Estimated by a model fitted to DFT

- GaN (P63mc), Ti_int, q = +4, wurtzite: ML-predicted r2SCAN migration barrier 1.73 eV
- SiC (F-43m), S interstitial in the -2 charge state, 3C: estimated r2SCAN activation energy for migration 1.81 eV
- monoclinic HfO2 (P21/c), As on O's site next to a vacancy of Hf: ML-HSE06 (remark: shallow levels aren't counted) transition level above valence band (-1/-2) 3.26 eV
- alpha-Al2O3, complex of substitutional Ga on the O sublattice and an extra, interstitial Cu atom: surrogate HSE06 neutral binding energy 4.98 eV
- α-quartz SiO2, O on Si's site next to interstitial F: estimated HSE06 (remark: shallow levels aren't counted) transition level above valence band (+1/0) 2.32 eV
- HfZrO4 (Pc), F atom occupying an O site beside B in place of one Hf atom, an ordered alloy: ML-predicted HSE06 (remark: shallow levels aren't counted) 0/-2 level, VBM-referenced 5.06 eV
- β-Si3N4, Ca in place of one Si atom paired with Na on the Si site: estimated HSE06 charge-neutral pair binding energy 2.2 eV
- zinc-blende ZnTe, -1 state of H_int: surrogate r2SCAN migration barrier 0.93 eV
- h-BN, Si-on-B substitution in the first coordination shell of substitutional C on the N site: ML-estimated HSE06 pair binding energy (C_N(-1) + Si_B(+1) → C_N–Si_B(0)) 1.89 eV
- monoclinic ZrO2, Hf_Zr substitutional defect and the Na_Zr substitutional defect on neighbouring sites: surrogate HSE06 (remark: shallow levels aren't counted) +1/-1 level relative to the VBM 0.71 eV
- wurtzite ZnO (P63mc), Li_Zn substitution next to a Te_O substitution: estimated HSE06 (remark: shallow levels aren't counted) location of ε(0/-1) above the valence band edge 1.44 eV
- wurtzite AlN, La at an Al site beside a La_Al substitution: ML-estimated HSE06 binding energy (Fermi level at the conduction band's bottom) -0.01 eV
- alpha-quartz GeO2, complex of a Ga_Ge substitution and Nb at a Ge site: ML-estimated HSE06 energy released by the reaction Ga_Ge(0) + Nb_Ge(+1) → Ga_Ge–Nb_Ge(+1) 0.35 eV
- silicon, Bi at a site normally held by Si and an interstitial Cl atom side by side: surrogate HSE06 (remark: shallow levels aren't counted) transition level above valence band (+2/0) 0.61 eV
- cubic Sc2O3 (Ia-3), K on Sc's site next to interstitial F: ML-predicted HSE06 charge-neutral pair binding energy 1.54 eV
- zinc-blende SiGe (F-43m), gallium substituting for germanium paired with an extra, interstitial hydrogen atom, an ordered alloy: estimated HSE06 (remark: shallow levels aren't counted) transition level below conduction band (0/-2) 0.06 eV
- rutile TiO2, Ga_Ti-C_i complex: ML-estimated HSE06 (remark: shallow levels aren't counted) transition level above valence band (+4/+3) 0.07 eV
- rutile SnO2, first-neighbour pair formed by a single Si atom replacing Sn and Ga on the Sn sublattice: surrogate HSE06 neutral binding energy 0.59 eV
- β-Ga2O3, O-site As with an adjacent O vacancy, q = -1: ML-predicted HSE06 rate-limiting migration barrier 3.75 eV
- hexagonal La2O3, B on La's site next to a vacancy of O: estimated HSE06 (remark: shallow levels aren't counted) +1/0 ionization level above the VBM 4.24 eV
- GaAs, interstitial Sr atom with charge +2, zinc-blende: surrogate HSE06 activation energy for migration 1.56 eV